Estimated by a model fitted to DFT

4H-SiC (#186), F_C-S_C pair
functional: ML-predicted HSE06
remark: shallow levels aren't counted
(0/+) charge transition level above the VBM: 2.76 eV

β-Ga2O3 (#12), Al_Ga-Fe_Ga pair
functional: surrogate HSE06
remark: shallow levels aren't counted
(−/0) charge transition level below the CBM: 0.4 eV

Si, Cr_i-Ni_i pair
functional: ML-estimated HSE06
E_bind (energy cost of separating the pair) for (Cr_i–Ni_i)^0 formed from Cr_i^0 + Ni_i^0: 0.3 eV

2H-WS2, Re_W-Si_W pair
functional: ML-HSE06
E_bind (energy cost of separating the pair) for (Re_W–Si_W)^0 formed from Re_W^+ + Si_W^-: 0.46 eV

CuAu-I ordered In0.5Ga0.5As (#115), Mo_In-W_Ga pair, ordered alloy
functional: ML-HSE06
E_bind (energy cost of separating the pair) for (Mo_In–W_Ga)^+ formed from Mo_In^0 + W_Ga^+: 0.1 eV

GaAs, Ba–vacancy pair moving on the Ga sublattice, -4 charge state
functional: ML-predicted HSE06
migration barrier: 2.48 eV

wurtzite ZnO (P63mc), F on O's site next to interstitial Zn
functional: ML-estimated HSE06
E_bind (energy cost of separating the pair) for Fermi level in the middle of the gap: -1.17 eV

cubic BAs (#216), La_B-H_i pair
functional: ML-estimated HSE06
remark: shallow levels aren't counted
(−/+) charge transition level below the CBM: 0.83 eV

c-BN, Se_N-Zr_B pair
functional: ML-HSE06
E_bind (energy cost of separating the pair) for (Se_N–Zr_B)^0 formed from Se_N^+ + Zr_B^-: 1.86 eV

rhombohedral AlLaO3, Ni_Al-Ta_Al pair
functional: surrogate HSE06
E_bind (energy cost of separating the pair) for (Ni_Al–Ta_Al)^0 formed from Ni_Al^- + Ta_Al^+: 0.31 eV

beta-Si3N4, Ag_Si-Fe_Si pair
functional: ML-predicted HSE06
remark: shallow levels aren't counted
(4−/3−) charge transition level below the CBM: 2.01 eV

θ-Al2O3 (#12), Cl_O-W_Al pair
functional: surrogate HSE06
E_bind (energy cost of separating the pair) for (Cl_O–W_Al)^+ formed from Cl_O^+ + W_Al^0: 0.45 eV

tetragonal TiSrO3 (#140), N–vacancy pair moving on the O sublattice, tetragonal, -1 charge state
functional: ML-r2SCAN
migration barrier: 2.28 eV

fluorite CaF2, B_Ca-H_i pair
functional: surrogate HSE06
E_bind (energy cost of separating the pair) for Fermi level at the conduction band minimum: 1.11 eV

Ge, N_Ge-P_Ge pair
functional: estimated HSE06
E_bind (energy cost of separating the pair) for Fermi level in the middle of the gap: 1.1 eV

AlAs, interstitial Si diffusion, +2 charge state
functional: surrogate r2SCAN
migration barrier: 1.11 eV

monoclinic ZnGaInO4 (#10), Ge_Zn-In_Zn pair, ordered alloy
functional: estimated HSE06
remark: shallow levels aren't counted
(+/3+) charge transition level below the CBM: 0.05 eV

zincblende ZnS (#216), Na_Zn-Si_Zn pair
functional: surrogate HSE06
E_bind (energy cost of separating the pair) for (Na_Zn–Si_Zn)^+ formed from Na_Zn^- + Si_Zn^2+: 1.04 eV

C (Fd-3m), interstitial F next to interstitial O
functional: ML-predicted HSE06
remark: shallow levels aren't counted
(3−/−) charge transition level above the VBM: 5.11 eV

wurtzite GaN (P63mc), Re on Ga's site next to Zn on Ga's site
functional: estimated HSE06
E_bind (energy cost of separating the pair) for (Re_Ga–Zn_Ga)^0 formed from Re_Ga^+ + Zn_Ga^-: 0.65 eV

rutile SnO2, Al_Sn-Fe_Sn pair
functional: ML-HSE06
E_bind (energy cost of separating the pair) for Fermi level at the valence band maximum: 0.11 eV

AlN, Fe_Al-Ti_Al pair
functional: ML-HSE06
E_bind (energy cost of separating the pair) for (Fe_Al–Ti_Al)^2- formed from Fe_Al^- + Ti_Al^-: -0.17 eV

monoclinic HfO2 (#14), I_O-Si_Hf pair
functional: ML-predicted HSE06
E_bind (energy cost of separating the pair) for (I_O–Si_Hf)^+ formed from I_O^+ + Si_Hf^0: 2.06 eV

zinc-blende InP (F-43m), Ca on In's site next to interstitial Na
functional: estimated HSE06
E_bind (energy cost of separating the pair) for (Ca_In–Na_i)^0 formed from Ca_In^- + Na_i^+: 0.43 eV

2H-MoS2 (P63/mmc), Re on Mo's site next to Si on Mo's site
functional: estimated HSE06
E_bind (energy cost of separating the pair) for (Re_Mo–Si_Mo)^0 formed from Re_Mo^+ + Si_Mo^-: 0.39 eV

MgO (Fm-3m), Na migration by the interstitial mechanism, rock-salt, charge +1
functional: ML-estimated r2SCAN
migration barrier: 1.07 eV

hexagonal La2O3 (#164), As_La-Ge_La pair
functional: ML-predicted HSE06
E_bind (energy cost of separating the pair) for (As_La–Ge_La)^- formed from As_La^0 + Ge_La^-: 0.67 eV

ZnTe, interstitial Mg diffusion, neutral
functional: ML-estimated r2SCAN
migration barrier: 1.01 eV

HfSiO4 (I41/amd), La on Hf's site next to Te on O's site
functional: estimated HSE06
remark: shallow levels aren't counted
(4+/5+) charge transition level above the VBM: 0.18 eV

tetragonal TiO2 (#141), interstitial Pt diffusion, anatase, +4 charge state
functional: ML-estimated r2SCAN
migration barrier: 2.03 eV

monoclinic ordered Hf0.5Zr0.5O2 (#7), Cu_Hf-Ge_Zr pair, ordered alloy
functional: ML-estimated HSE06
remark: shallow levels aren't counted
(0/+) charge transition level above the VBM: 0.68 eV

zinc-blende SiGe (F-43m), vacancy of Ge next to interstitial Li, an ordered alloy
functional: ML-estimated HSE06
E_bind (energy cost of separating the pair) for (V_Ge–Li_i)^- formed from V_Ge^2- + Li_i^+: 1.51 eV